C$_{8}$H$_{11}$N$_{5}$O$_{3}$ (P$\bar{1}$) / ML-r2SCAN+rVV10 / amorphous limit of the lattice thermal conductivity 1.10 W/m-K